# Properties predicted by machine learning for materials that may not exist (not calculations)

According to ML-r²SCAN, InHgAgTe$_{3}$ (space group P2$_{1}$, no. 4) has a lattice contribution to the thermal conductivity at room temperature (directional average, single isotope per element, r2SCAN + BTE) of 0.56 W/(m·K).

According to ML-r²SCAN, TiGa$_{2}$Ba$_{3}$O$_{8}$ (space group P$\bar{3}$m1, no. 164) (for T = 300 K) has an isotope-pure lattice thermal conductivity (LTC) of 2.20 W/(m·K).

At the ML-r²SCAN level, AuYO$_{2}$ (space group P6$_{3}$/mmc, no. 194) (for T = 300 K) shows an isotope-pure lattice thermal conductivity (LTC) of 13.5 W/(m·K).

According to ML-r2SCAN+U, CrAlMnO$_{4}$ (space group P6$_{3}$, no. 173) (for T = 300 K) has an isotope-pure lattice thermal conductivity (LTC) of 15.2 W/(m·K).

According to ML-r²SCAN, ZnTeO$_{4}$ (space group P2$_{1}$/c, no. 14) (for T = 300 K) has an isotope-pure lattice thermal conductivity (LTC) of 10.3 W/(m·K).

At the ML-r²SCAN level, Zn$_{2}$CdCaSe$_{4}$ (space group I$\bar{4}$2m, no. 121) shows a lattice contribution to the thermal conductivity at room temperature (directional average, single isotope per element, r2SCAN + BTE) of 2.65 W/(m·K).

At the ML-r2SCAN+U level, FrCoO2 (space group Cmcm) (at 300 K) shows an isotope-pure lattice thermal conductivity (LTC) of 3.6 W/(m·K).

According to ML-r²SCAN, K$_{2}$SiTeO$_{6}$ (space group R3, no. 146) (for T = 300 K) has an isotope-pure lattice thermal conductivity (LTC) of 6.5 W/(m·K).

According to ML-r²SCAN, Ca6SnO8 (space group Fm-3m) (at 300 K) has an isotope-pure lattice thermal conductivity (LTC) of 9.0 W/(m·K).

At the ML-r²SCAN level, AgSrB$_{9}$TeO$_{18}$ (space group R3c, no. 161) (for T = 300 K) shows an isotope-pure lattice thermal conductivity (LTC) of 1.55 W/(m·K).

According to ML-r²SCAN, Sn$_{2}$Ta$_{2}$NaN$_{3}$O$_{8}$ (space group Pm, no. 6) (for T = 300 K) has an isotope-pure lattice thermal conductivity (LTC) of 2.93 W/(m·K).

At the ML-r²SCAN level, Ca$_{3}$Ge$_{2}$SnN$_{6}$ (space group C2/m, no. 12) (for T = 300 K) shows an isotope-pure lattice thermal conductivity (LTC) of 6.3 W/(m·K).